| Formula | Space group | Case | Functional | Remark | Result |
|---|---|---|---|---|---|
| NiTe2 contact to ML SnS | - | - | ML-r2SCAN+rVV10 | - | work of adhesion W_adh for rigid separation 0.40 J/m2 |
| Ag3Au3Al(02-21) | R3 | - | ML-r2SCAN | - | γ_surf 0.98 J/m2 |
| ZnCdTe2 | P-4m2 | (112) surface | ML-r2SCAN+rVV10 | - | ionization potential (IP) 5.46 eV |
| CaSnO3–BiAl0.25Sc0.75O3 heterointerface, strained to PbTiO3 (001) | - | - | an ML model of a dielectric-dependent hybrid + spin-orbit coupling | this method failed a lab check | CBM of BiAl0.25Sc0.75O3 relative to CaSnO3 0.06 eV |
| NiZnGaF6 | P-31c | - | ML-HSE06 | - | predicted Eg 3.17 eV |
| amorphous (SiO2)0.667(Sc2O3)0.213(Al2O3)0.12 | - | - | an ML model of a learned potential | - | specific mass 2.75 g cm⁻³ |
| Ti5NiPd4 | P4/mmm | - | ML-r2SCAN | - | free-carrier plasma frequency 4.34 eV |
| Cs2ZrIBr5 | I4mm | - | ML-r2SCAN+rVV10 | - | hole effective mass mh* 1.35 m0 |